Surrogate-model predictions

According to ML-estimated r2SCAN+rVV10, bct In(110) grown on orthorhombic P(010) (remark: this method failed a lab check: work of separation) has a work of separation W_sep of 0.47 J/m^2.

According to ML-estimated r2SCAN+rVV10, tetragonal CoPt(001) grown on cubic Mo3Ge(100) has a work of separation W_sep of 4.34 J/m^2.